compound	space group	case	method	remark	result
ordered Sr0.5Ca0.5O2	C2	-	ML-r2SCAN	-	bulk modulus B0 86 GPa
Ba4 Cu1 Ir12 Sb3	Im-3m	-	ML-r2SCAN	without LO-TO splitting	highest phonon wavenumber at q = 0 (without LO–TO splitting) 238 cm⁻¹
a-Si0.66Al0.31Ta0.03O1.86	-	-	ML-r2SCAN	a learned potential made the glass	estimated bandgap with tail states 4.5 eV
Ir2As	Fm-3m	-	ML-r2SCAN	-	bulk resistivity at room temperature 5 μΩ cm
Hg0.1875Mg0.8125S0.75Te0.25/Al0.6875In0.3125As heterojunction, strained to InP (001)	-	-	ML-HSE06 with spin–orbit coupling	this method failed a lab check	conduction band offset ΔEc (positive if lower in Hg0.1875Mg0.8125S0.75Te0.25) 0.4 eV
antimonyl bromide (SbOBr)	P2_12_12_1	(0 1 0)-oriented surface	ML-r2SCAN+rVV10	-	γ_surf 0.2 J/m^2
Cd3BeTe4	P-43m	-	ML-r2SCAN0	-	ion-clamped dielectric constant 6.8
P-3m1 BaMg2P2(0001) on P-3m1 BaMg2As2(0001), fit 2	-	-	ML-r2SCAN+rVV10 with HSE06 band edges	-	valence band offset ΔEv (positive if lower in BaMg2As2) -0.2 eV
SiC(110) (F-43m)/chalcopyrite CaGeN2(100) heterointerface	-	-	ML-r2SCAN+rVV10 with HSE06 band edges	-	valence band offset ΔEv (positive if lower in CaGeN2) 0.6 eV
CdTe0.875Se0.125/Mg0.875Cd0.125Te heterojunction, strained to MgSe0.1875Te0.8125 (110)	-	-	ML-HSE06 with spin–orbit coupling	this method failed a lab check	valence band offset ΔEv (positive if lower in Cd0.125Mg0.875Te) 0.6 eV
amorphous As55Ge15Se30	-	-	ML-r2SCAN+rVV10	a learned potential made the glass	elastic modulus 24 GPa
Cu1 Ge1 S2	P4/nmm	-	ML-r2SCAN	-	bulk modulus B0 71 GPa